Values estimated by a neural network (not first-principles results).

crystal  functional  remark  electron barrier from the first layer into the second [eV]
β-Al₀.₂₅In₀.₂₅Ga₁.₅O₃/β-Ga₁.₂₅Al₀.₇₅O₃ heterojunction, pseudomorphic on β-Al₁.₅In₀.₅O₃(−201)  an ML model of a dielectric-dependent hybrid + SOC  this method failed a lab check  0.4